# Neural-network predictions for materials that may not exist (not calculations)

Within ML-r2SCAN, hexagonal Pb5(SbO4)3Br (space group No. 176) is found to have an effective mass (holes) of 2.14 m_0.
The (011) surface of LaNi2SnN (space group Cmcm) was studied in ML-r2SCAN, where its E_vac − EF equals 3.16 eV.